Estimates, from a fitted model

For each compound: ML-estimated electronic permittivity; ML-estimated thermal conductivity κ [W/m·K]; ML-estimated bulk modulus [GPa]; ML-estimated atomic volume [Å³]
MnZn$_{2}$Pt$_{2}$Se$_{6}$, 10.6 2.0 59 21.5
BiPTeSe$_{2}$, 15.8 0.75 36.6 27.9
EuMg$_{4}$Zn$_{4}$Sb$_{6}$, 13.8 1.8 43.4 25.9
BrCl, 4.34 1.2 7.5 30.6
Fd$\bar{3}$m Fe$_{0.78}$Cu$_{0.22}$Cr$_{2}$S$_{4}$, 12.1 2.7 85 17.49
DyPrSe$_{3}$, 8.1 1.2 70 25.9
La$_{4}$Se$_{22}$Y$_{11}$, 7.5 1.2 65 26.4
LaBiO$_{3}$, 5.3 1.4 74 16.50
Yb$_{2}$Mg$_{2}$Se$_{5}$, 6.0 1.8 54 24.5
SeF$_{4}$, 2.45 1.3 10.8 15.68
NaAlHBrO$_{5}$, 2.67 1.7 44.3 12.02
NdGaS$_{0.85}$O$_{2.15}$, 4.94 4.6 130 14.91
CdMnS$_{2}$, 5.3 3.6 60 23.1
Mn$_{2}$Ca$_{2}$Fe$_{12}$O$_{22}$, 5.6 5.0 177 10.77
TbLuO$_{3}$, 3.95 2.6 160 13.77
Mg$_{0.89}$Fe$_{0.11}$O, 3.16 8 163 9.55
Ti$_{2}$ZrSO$_{9}$, 3.92 2.9 102 13.29
S0.1GeO1.9, 3.05 10 58 13.74
GaPdSe, 11.9 8 78 18.70
SbP, 23.7 9 42.0 23.9
SnAs$_{2}$S$_{6}$, 7.0 2.2 18.9 23.7
Al$_{0.64}$In$_{0.13}$Fe$_{0.0115}$Ga$_{0.2185}$N, 4.59 13 189 11.24
MgCr2Br2Cl6, 3.60 1.5 18.4 24.1
Ca4HfN4, 5.2 3.6 97 16.73
PbHf0.81Ge0.19S3, 8.2 0.77 39.0 23.5
Ba$_{9}$YNb$_{6}$N$_{3}$O$_{30}$, 4.20 1.1 93 14.91
SiH4, 2.37 6.9 3.52 13.79
ZrAsF, 10.1 4.1 101 17.40
LiNbGeS5, 7.1 1.7 31.2 21.3
CsSb$_{3}$Br$_{10}$, 4.72 0.36 12.2 35.0
Ca$_{7}$NbGe$_{2}$N$_{9}$, 5.3 3.3 103 14.76
Cs$_{2}$ScI$_{5}$, 3.53 0.51 10.8 45.7